According to ML-r2SCAN, a (011)-oriented surface of orthorhombic MgSiAsP (I212121) (from the bulk band edges) has an ionisation energy of 4.96 eV.
According to ML-r2SCAN, a (01-13)-oriented surface of trigonal Ce2AsON (P3m1) (from the bulk band edges) has an ionisation energy of 4.33 eV.